Machine-learning estimates for possibly hypothetical materials (not simulated directly)

## a-ZrO2–Sr3Co interface, interfacial oxygen 4.5 nm⁻²
ML-r²SCAN results
remark: a learned potential made the glass; this method failed a lab check
metal gate effective work function: 3.5 eV